Estimates, from a fitted model

For each compound: ML-estimated band gap [electronvolts]; ML-estimated energy of formation [eV/atom]
Sr3Ho(VO4)3 = 3.2 -3.08
LaAg3Ta2S8 = 1.4 -1.03
Ge0.77Sn0.23S = 1.4 -0.40
Mg3Al2Si3Se12 = 3.0 -1.01
Cu0.1Pd0.9S2 = 0.8 -0.25
Y3Ag9Hg2Se11 = 1.2 -0.73
LiCdAs [#216] = 0.62 -0.55
HoTm4GaS9 = 2.5 -2.07
ZnO0.75S0.25 = 2.9 -1.59
Gd4Sn(SeO)4 = 1.3 -2.64
Ti0.8Ir0.2S2 = 0.46 -1.22
TeO = 2.2 -0.81
BaSbS2.9Se0.1 = 2.0 -1.18
Ti7O8N4 = 1.9 -2.65
CrLa3CoSe7 = 0.8 -1.62
Ca0.05Sr1.95NiWO6 = 3.2 -2.62
Cu0.45Ag0.05GePb1.75S4 = 1.6 -0.49
ScH3 = 2.4 -0.52
Na2S0.2O0.8 = 2.5 -1.39
CuPPbS1.17Se1.83 [#31] = 1.5 -0.32
Al3Te5Ag = 2.3 -0.54
TaAg3Te2Se2 = 1.8 -0.36
SmISeO4 = 3.5 -1.95
Ga0.938In0.062As0.1Sb0.9 = 0.63 -0.22